Properties predicted by machine learning for possibly hypothetical materials (not first-principles results)

We ran ML-r2SCAN+rVV10 on the Ag$_{2}$Hf$_{3}$IrPd$_{2}$(001) surface (No. 15) and found that its electron work function is 4.28 eV.

When Tl2Na2PuSe4 (C2/m) is calculated with ML-r2SCAN+rVV10, the conduction-band effective mass is 8.2 m_e.

When Co$_{4}$Pt$_{3}$ (No. 166) is calculated with ML-r2SCAN+rVV10, the shear modulus is 98 GPa.

When amorphous In$_{0.54}$Hf$_{0.46}$O$_{0.794}$N$_{0.624}$ is calculated with ML-r2SCAN+rVV10 (remark: a learned potential made the glass), the elastic modulus (E) is 125 GPa.

When B$_{2}$O$_{6}$PbPd (No. 148) is calculated with ML-HSE06, on the structure from r2SCAN+U, the high-frequency relative permittivity is 5.04.

When the ZrTe(10$\bar{1}$1)/GaGeTe(0001) contact is calculated with ML-r2SCAN+rVV10 with HSE06 band edges (remark: this method failed a lab check), the n-type barrier height is 0.37 eV.

When Na6Cu3P34 (R-3m) is calculated with ML-HSE06, the predicted bandgap energy is 0.15 eV.

We ran ML-DD-RSH-CAM with spin-orbit coupling on C$_{4}$N$_{8}$S$_{12}$Te$_{3}$ (No. 14) and found that its predicted bandgap energy is 2.71 eV.